{"compound": "cubic Be2FeO4", "space_group": "Fd-3m", "system": "neutral point defect Va_Fe, in the iron-rich limit", "method": "ML-r²SCAN+U", "defect formation energy without geometry optimisation [eV]": 8}
{"compound": "tetragonal WTiCo2", "space_group": "P4/mmm", "system": "neutral point defect Va_Ti, in the titanium-rich limit", "method": "ML-r2SCAN", "defect formation energy without geometry optimisation [eV]": 3.8}